At the ML-DFT-HSE06 level, K5Sm3ZrTeSe12 (space group Cmcm) (remark: 4f levels left out) shows an estimated minimum direct band gap of 1.2 eV.